{"formula": "Ti2TlC", "sg": "Pmma, no. 51", "xc": "ML-r²SCAN", "electron-phonon resistivity at 300 K [micro-ohm cm]": 20.8}
{"formula": "Na3LaTa4O12", "sg": "Im-3", "xc": "ML-r²SCAN", "electron-phonon resistivity at 300 K [micro-ohm cm]": 21.2}